Machine-learning estimates, not calculations

Formula & Symmetry & System & Method & Remark & Result \\
\hline
ferroelectric orthorhombic HfO$_2$ & - & Si–Na defect pair (Si$_{\mathrm{Hf}}$–Na$_{\mathrm{i}}$) & ML-predicted HSE06 & shallow levels aren't counted & transition level above valence band (+1/-1) 4.87 eV \\
wurtzite AlN & P63mc & B on Al's site next to Nb on Al's site & ML-estimated HSE06 & shallow levels aren't counted & transition level above valence band (-1/-2) 5.47 eV \\
ZnGaInO$_4$ & P2/m, #10 & P–O defect pair (P$_{\mathrm{Ga}}$–O$_{\mathrm{i}}$), ordered alloy phase & ML-predicted HSE06 & shallow levels aren't counted & transition level above valence band (+2/0) 1.82 eV \\
alpha-quartz SiO$_2$ & - & F–P defect pair (F$_{\mathrm{O}}$–P$_{\mathrm{O}}$) & estimated HSE06 & shallow levels aren't counted & transition level above valence band (0/-2) 6.7 eV \\